Neither calculated nor measured, every value below is a machine-learned model's estimate of what the named method would find. Some random noise has been added.

The binding energy of the complex (> 0 is attractive) for neutral pair from neutral constituents obtained with ML-DFT-HSE06 for Sc on Ga's site next to interstitial Hf in zinc-blende GaP (F-43m) is 0.4 eV.
According to ML-DFT-HSE06, the complex binding energy for neutral defects (positive if bound) for the Se–B complex (Se_As–B_Ga) in cubic GaAs equals 0.0 eV.
In ML-DFT-HSE06, the binding energy of the complex (neutral defects, positive if bound) associated with the Si-Zn pair (SiZr–ZnZr) in HZO (Pc, alloy in an ordered configuration) is 0.5 eV.
The ML-DFT-HSE06 data give the E$_{bind}$ (positive = bound) for neutral pair from neutral constituents for the Sb$_{\mathrm{O}}$-F$_{\mathrm{i}}$ associate in C-type Y$_2$O$_3$ as 0.9 eV.
We consider $\mathrm{Zn_{i}}$-$\mathrm{Sc_{Si}}$ in zincblende silicon carbide, for which the ML-DFT-HSE06 association energy for neutral defects (energy cost of separating the pair) is about 2.8 eV.
Note on the fluorine–carbon complex (F_i–C_i) in α-SnO (P4/nmm): binding energy of the complex (> 0 is attractive) for neutral defects with ML-DFT-HSE06 is about 1.5 eV.
Question: For the La–H complex (LaZr–HO) in monoclinic ordered Hf0.5Zr0.5O2 (No. 7, an ordered alloy), what is the binding energy (positive if they attract) (between neutral defects) in ML-DFT-HSE06? Answer: 1.08 eV.
